Estimates, from a fitted model

# ML-estimated Debye temperature θ_D [K]
LiBa4(AlN2)3: 340
P0.7Sb0.3: 270
Pb2Bi4MgS9: 200
YGa2Ir3: 330
V0.8Ta0.2: 310
AuGaCu: 240
CuNd2Sr2Br2O5: 300
Fe0.85Zr0.15: 410